Estimated by a model fitted to DFT

a cubic holmium monotelluride (100)/tetragonal NbPd3(001) junction was studied in ML-predicted r²SCAN+rVV10, where its work of separation per unit area equals 2.5 J m-2.
Within ML-predicted r²SCAN+rVV10, a trigonal hafnium disulfide (0001)/tetragonal zinc fluoride (101) junction is found to have a work of separation per unit area of 0.25 J m-2.
a tetragonal Nb3B2(110)/silica(101) (P41212) junction was studied in ML-predicted r²SCAN+rVV10 (remark: this method failed a lab check: work of separation), where its work of separation per unit area equals 2.89 J m-2.
titanium nitride (001) bonded to Si-terminated lanthanum oxyorthosilicate (010) was studied in ML-predicted r²SCAN+rVV10 (remark: this method failed a lab check: a work of adhesion's change between two substrates), where its interface separation energy equals 1.09 J m-2.
Within ML-predicted r²SCAN+rVV10, Fd-3m ZrMo2(111) on P6322 Ni3N(0001) is found to have a work of separation per unit area of 5.27 J m-2.
a hexagonal hafnium(10-10)/hexagonal cadmium sulfide (10-10) junction was studied in ML-predicted r²SCAN+rVV10 (remark: this method failed a lab check: work of separation), where its work of separation per unit area equals 2.35 J m-2.
Within ML-predicted r²SCAN+rVV10, a fcc gold(100)/B2 YAg(100) junction is found to have a work of separation per unit area of 3.61 J m-2.
P4132 Nb3Al2C(110) on Fm-3m PbF2(110) was studied in ML-predicted r²SCAN+rVV10 (remark: this method failed a lab check: work of separation), where its work of separation per unit area equals 1.54 J m-2.
Within ML-predicted r²SCAN+rVV10, Cmcm FeAl6(100) on C2/m Hf2Te(100) is found to have a work of separation per unit area of 1.77 J m-2.
an orthorhombic strontium pyroniobate (010)/tetragonal cadmium silicon arsenide (101) junction was studied in ML-predicted r²SCAN+rVV10, where its work of separation per unit area equals 0.41 J m-2.
a rock-salt thorium monoselenide (100)/B2 ErMg(100) junction was studied in ML-predicted r²SCAN+rVV10, where its work of separation per unit area equals 1.49 J m-2.
Within ML-predicted r²SCAN+rVV10, a CsCl-type PrHg(100)/α-Pa(110) junction is found to have a work of separation per unit area of 2.58 J m-2.
Within ML-predicted r²SCAN+rVV10, P-6m2 TaN(10-11) on Pnma Ni2Si(100) is found to have a work of separation per unit area of 4.52 J m-2.
a hexagonal SrIn2P2(0001)/cubic magnesium sulfide (100) junction was studied in ML-predicted r²SCAN+rVV10, where its work of separation per unit area equals 0.62 J m-2.
Within ML-predicted r²SCAN+rVV10, a tetragonal Nb4O5(201)/rhombohedral TlErS2(0001) junction (remark: this method failed a lab check: work of separation) is found to have a work of separation per unit area of 0.51 J m-2.
Within ML-predicted r²SCAN+rVV10, P21/m ZrSe3(001) on Fd-3m Ca2Nb2O7(110) is found to have a work of separation per unit area of 0.28 J m-2.
a fcc silver(100)/hexagonal strontium(10-11) junction was studied in ML-predicted r²SCAN+rVV10, where its work of separation per unit area equals 1.53 J m-2.
Pm-3m Ti3AlN(100) on Fm-3m Ca(111) was studied in ML-predicted r²SCAN+rVV10, where its work of separation per unit area equals 1.57 J m-2.
a L12 CuAu3(100)/cubic BaNbO3(100) junction was studied in ML-predicted r²SCAN+rVV10, where its work of separation per unit area equals 1.76 J m-2.
a titanium disilicide (010) (Cmcm)/cubic vanadium nitride (100) junction was studied in ML-predicted r²SCAN+rVV10, where its work of separation per unit area equals 2.49 J m-2.
Within ML-predicted r²SCAN+rVV10, an orthorhombic trinickel boride (011)/tantalum nitride (10-11) (P-62m) junction is found to have a work of separation per unit area of 3.72 J m-2.
Within ML-predicted r²SCAN+rVV10, a cubic scandium antimonide (100)/orthorhombic platinum digermanide (110) junction is found to have a work of separation per unit area of 0.99 J m-2.
Within ML-predicted r²SCAN+rVV10, thallium(0001) bonded to α-cristobalite-structured silica(111) (remark: this method failed a lab check: a work of adhesion's change between two substrates) is found to have an interface separation energy of 0.42 J m-2.
Within ML-predicted r²SCAN+rVV10, a tetragonal strontium peroxide (001)/trigonal calcium magnesium nitride (10-11) junction is found to have a work of separation per unit area of 0.87 J m-2.
a cubic LaPb3(110)/tetragonal cadmium tin arsenide (110) junction was studied in ML-predicted r²SCAN+rVV10 (remark: this method failed a lab check: work of separation), where its work of separation per unit area equals 1.14 J m-2.